Learned estimates of DFT results for possibly hypothetical materials:

1. SnAl₂ [#227]: ML-DFT-r2SCAN F_vib(600 K) -166 meV atom⁻¹
2. RhPt₉Sn₂ [#123]: ML-DFT-r2SCAN V/N 15.9 Å3/atom
3. La9InGa2Se18 [P3m1]: ML-DFT-r2SCAN F_vib(100 K) 16.3 meV atom⁻¹
4. Ca₂Pt₂Ge [#25]: ML-DFT-r2SCAN B 79 GPa
5. Zn₄CoRe₂O₁₂ [#166]: ML-r2SCAN+U and HSE06 sub-gap reflectivity R 0.147
6. HoCr₂O₅ [#143], at 300 K: ML-r2SCAN+U lattice thermal conductivity κL 5.9 W/(m K)
7. CoAl(110) in contact with Pd₂Si(10−11) (Fe2P structure): ML-r2SCAN+rVV10 (remark: this method failed a lab check) wetting angle 85 deg
8. Cd₃InAlO₆ [#160]: ML-DFT-r2SCAN maximum g33 over all directions 53 mV m/N
9. SeAg₆ [#166]: ML-r2SCAN+rVV10 V/N 18.2 Å3/atom
10. (001)-oriented K₃C₆O₂N₈H surface [#15]: ML-DFT-r2SCAN azimuthally averaged tensile surface stress 0.05 N/m
11. BaAl₁₂Sb₆Se₁₀ [#217]: ML-r2SCAN+rVV10 V/N 27.7 Å3/atom
12. BeZn₄Se₄S [#44]: ML-r2SCAN+SOC magnitude of the valence-band spin splitting 0.00 meV